Task: estimate the ML-r²SCAN result for Sr2InSnN (P4/mmm).
Answer: ωp,max 3.95 eV

Q: What does ML-r²SCAN give for BaNiCuGe (P-6m2)?
A: The ωp,max is 5.52 eV.

Task: estimate the ML-r²SCAN result for orthorhombic Mg1 Sc2 Zr3 (Cmcm, no. 63).
Answer: ωp,max 2.50 eV

Task: estimate the ML-r²SCAN result for orthorhombic neodymium diantimonide (NdSb2) (Imma, no. 74).
Answer: ωp,max 4.88 eV

Q: What does ML-r²SCAN give for Sc5Si2Sb (I4/mcm)?
A: The ωp,max is 2.13 eV.

Task: estimate the ML-r²SCAN result for Zr8Fe3Hf (C222).
Answer: ωp,max 2.61 eV

Q: What does ML-r²SCAN give for tetragonal Ba3 Ca2 Mg1 (P4/mmm, no. 123)?
A: The ωp,max is 2.44 eV.

Task: estimate the ML-r²SCAN result for TiNi3Al2 (P4/mmm).
Answer: ωp,max 5.41 eV

Q: What does ML-r²SCAN give for monoclinic Rh1 Ru6 V5 (P2/m, no. 10)?
A: The ωp,max is 3.21 eV.

Q: What does ML-r²SCAN give for orthorhombic La1 P2 Rh5 (Immm, no. 71)?
A: The ωp,max is 4.01 eV.

Q: What does ML-r²SCAN give for triclinic B14 Cs2 Hf42 Hg1 Ni7 (P1, no. 1)?
A: The ωp,max is 2.65 eV.

Task: estimate the ML-r²SCAN result for AgHg2Mg2 (P4/mbm).
Answer: ωp,max 7.21 eV

Q: What does ML-r2SCAN+rVV10 give for tetragonal Sr1 Zn1 Zr1 (P4/nmm, no. 129)?
A: The ωp,max is 3.47 eV.

Q: What does ML-r²SCAN give for triclinic As3 Au4 Hf3 La4 Sn5 Sr2 (P1, no. 1)?
A: The ωp,max is 2.05 eV.

Task: estimate the ML-r²SCAN result for trigonal Si7 Ti1 (P312, no. 149).
Answer: ωp,max 2.92 eV

Task: estimate the ML-r²SCAN result for tetragonal Ca3 Pt4 W1 (P4/mmm, no. 123).
Answer: ωp,max 4.50 eV